Surrogate-model predictions

{"formula": "Mo2C (010) (Pbcn) grown on Ti5Se4 (110) (I4/m)", "xc": "surrogate r2SCAN+rVV10", "work of separation [J/m²]": 2.57}
{"formula": "NbB2 (10-11) (P6/mmm) grown on GeO2 (110) (P4_2/mnm)", "xc": "surrogate r2SCAN+rVV10", "remark": "this method failed a lab check: work of separation", "work of separation [J/m²]": 1.3}
{"formula": "Ti5Si4 (101) (P4_12_12) grown on P (010) (Cmce)", "xc": "surrogate r2SCAN+rVV10", "remark": "this method failed a lab check: work of separation", "work of separation [J/m²]": 1.99}
{"formula": "Pm-3m NbIr3(100) on I-42m Cu2ZnGeSe4(101)", "xc": "surrogate r2SCAN+rVV10", "remark": "this method failed a lab check: work of separation", "work of separation [J/m²]": 2.97}
{"formula": "Ag (111) (Fm-3m) grown on LaSn3 (100) (Pm-3m)", "xc": "surrogate r2SCAN+rVV10", "work of separation [J/m²]": 1.55}
{"formula": "NbAu2 (11-20) (P6/mmm) grown on CdSe (100) (F-43m)", "xc": "surrogate r2SCAN+rVV10", "remark": "this method failed a lab check: work of separation", "work of separation [J/m²]": 2.02}
{"formula": "I41/amd Sn(101) on P63/mmc Ti2InN(0001)", "xc": "surrogate r2SCAN+rVV10", "work of separation [J/m²]": 3.28}
{"formula": "KAuO2 (010) (Pmmm) grown on LiH (100) (Fm-3m)", "xc": "surrogate r2SCAN+rVV10", "work of separation [J/m²]": 0.16}